Estimates, from a fitted model

compound | ML-estimated forbidden gap [electronvolts]
Mo0.87Ta0.13Se2: 1.3
Rb3Sb2Cl9: 2.8
Si0.7Sn0.3: 0.77
NaGdTe3O8 [R-3, no. 148]: 3.7
Li3Nd4Ag3P6O24: 4.5
EuAl3B4O12: 3.3
Eu3Sb3.8As0.2S9: 1.3
RbNaSe [P4/nmm, no. 129]: 2.7
RbBTe4Sn: 1.2
CaErAgS3: 2.7
MgF0.4Cl1.6: 7.8
Bi1.96Y0.04O3: 3.0
LaMg3ScZn9O15: 3.7
ZnGaAsS: 2.1
BaBeCr2SiSe7: 1.5
CaNb2P2O11: 3.5
InSnSeF: 0.9
Cs2Sn0.97Pd0.03F6: 4.7
Ge0.25Sn0.75Se: 0.9
Pt0.3Ni0.7P2S6: 1.5
Ba(BiS3)2: 1.3
Ga4Bi3S10: 1.8
Na3Ta2SiS11: 2.2
Rb3IO [Pm-3m, no. 221]: 2.3